1. rhombohedral Ga3Ni4Ta (space group R-3m, rhombohedral): ML-DFT-r2SCAN estimated electronic band gap 0.00 eV
2. monoclinic CuGa3Hf2 (space group Cm, monoclinic): ML-DFT-r2SCAN estimated electronic band gap 0.00 eV